La2Rh2In3 (C2/m)
functional: ML-r2SCAN
Debye temperature: 217 K

tetragonal Sc2Bi3Al5 intermetallic (P-4m2)
functional: ML-r2SCAN
lowest plasmon: 14 eV

trigonal manganese thallium chloride MnTlCl6 (P-31m)
functional: ML-r2SCAN+U+rVV10
largest spin moment within a sphere: 3.6 μB

Sr3As4 (110) [Fdd2] grown on BaMg2Sb2 (10-11) [P-3m1]
functional: ML-r2SCAN+rVV10
interface dipole: -0.2 eV

P3121 BeF2(10-10) on Aem2 Bi2TeO5(100)
functional: ML-r2SCAN+rVV10
shortest distance across: 1.6 Å

orthorhombic RhPtPd intermetallic (Pmmn)
functional: ML-r2SCAN
rms Fermi velocity: 4.0 ×10⁵ m/s

CaIn2HfO6 (P321)
functional: ML-r2SCAN+U shifted to the HSE06 gap
birefringence at long wavelengths: 0.04

tetragonal AgAuGeO4 (I-4)
functional: ML-r2SCAN
electron mass (in the ab plane): 1.7 m_e